Output of a DFT surrogate for known or invented materials (not simulated directly).

ML-DFT (r2SCAN) predicts that monoclinic Ga3 Os4 Zr2 in C2/m has a rms Fermi velocity of 3.54 ×10⁵ m/s. ML-DFT (r2SCAN) predicts that tetragonal As1 Mn6 Nb1 in P4/mmm has a rms Fermi velocity of 2.63 ×10⁵ m/s. ML-DFT (r2SCAN) gives La6Cu5As in Immm a rms Fermi velocity of 2.96 ×10⁵ m/s. ML-DFT (r2SCAN) gives Al6V2Co5Cu in P63/mmc a rms Fermi velocity of 2.12 ×10⁵ m/s. ML-DFT (r2SCAN) gives VRh14Al in P4/mmm a rms Fermi velocity of 3.70 ×10⁵ m/s. ML-r²SCAN+rVV10 gives monoclinic Ge1 Se3 Ti1 in P21/m a rms Fermi velocity of 2.61 ×10⁵ m/s. ML-DFT (r2SCAN) gives tetragonal Hf1 Ru2 Ti1 in P4/mmm a rms Fermi velocity of 7.59 ×10⁵ m/s. ML-DFT (r2SCAN) predicts that monoclinic In5 Pt3 Ti1 in C2/c has a rms Fermi velocity of 5.53 ×10⁵ m/s.